Machine-learning estimates, not calculations

## Pt2Te3(0001) covered by V3Sn(100)
surrogate r2SCAN+rVV10 results
interface separation energy: 1.88 J m-2

## IrO2(101) covered by Ta3AlC2(0001)
surrogate r2SCAN+rVV10 results
interface separation energy: 5.74 J m-2

## Pd5B2(100) covered by NdPt2(111)
surrogate r2SCAN+rVV10 results
interface separation energy: 3.32 J m-2

## P63/mmc Ti2AlN(0001) on P-3m1 Sb2Te(0001)
surrogate r2SCAN+rVV10 results
interface separation energy: 2.19 J m-2

## C(001) (diamond type) with a CuAu(101) overlayer
surrogate r2SCAN+rVV10 results
remark: this method failed its lab check
work of interfacial separation per unit area: 2.36 J m-2

## PdS(110) covered by TbMg(110)
surrogate r2SCAN+rVV10 results
remark: this method failed a lab check: work of separation
interface separation energy: 3.12 J m-2

## Pm-3m ErMg(100) on F-43m AlAs(100)
surrogate r2SCAN+rVV10 results
remark: this method failed a lab check: work of separation
interface separation energy: 2.68 J m-2

## TiSi2(010) (C54 type) with a Bi(0001) overlayer
surrogate r2SCAN+rVV10 results
remark: this method has passed no lab check, and failed one on pairs that react
work of interfacial separation per unit area: 0.93 J m-2